Predictions of a model fitted to DFT for possibly hypothetical materials (not first-principles results):

ML-HSE06 predicts that Cl on O's site in CuAsO4 (C2/m) (remark: further charges may be stable) has a (+1/0) defect level above the top of the valence band of 1.12 eV.

ML-r2SCAN+rVV10 with HSE06 band edges gives Au(001) deposited on AlF3(10−10) an electron barrier height of 2.76 eV.